Mn₆Al₅Si₆(001) surface (I4mm) | ML-r²SCAN+rVV10 | WF: 3.83 eV
cadmium(0001)/magnesium oxide (110) interface | ML-r²SCAN+rVV10 with HSE06 band edges | electron Schottky barrier: 2.96 eV
iridium(111)/ditungsten carbide (101) interface | ML-r²SCAN+rVV10 (remark: this method failed a lab check) | work of separation: 4.64 J/m^2
melt-quenched amorphous germanium niobium titanium bismuth oxide (Nb/(Ge+Nb+Ti+Bi) = 0.15, Ti/(Ge+Nb+Ti+Bi) = 0.12, Bi/(Ge+Nb+Ti+Bi) = 0.05) | ML-r²SCAN with HSE06's shift (remark: a learned potential made the glass; this method failed a lab check) | estimated Tauc optical gap: 4.68 eV
ML zirconium trisulfide in contact with zinc(0001) | ML-r²SCAN+rVV10 with HSE06 band edges (remark: this method failed a lab check) | electron Schottky barrier: 0.09 eV
amorphous Ti73Sc13Nb10Si4 oxide | ML-DFT-r2SCAN (remark: a learned potential made the glass) | ε(0): 27.2
Hf4CuSi4 on Cd2SeTe(001) | ML-r²SCAN with HSE06 band edges (remark: this method failed a lab check) | electron Schottky barrier: 0.02 eV
SnS (I4/m), temp. 300 K | ML-r²SCAN+rVV10 | lattice contribution to thermal conductivity in the isotopically pure limit: 1.63 W m⁻¹ K⁻¹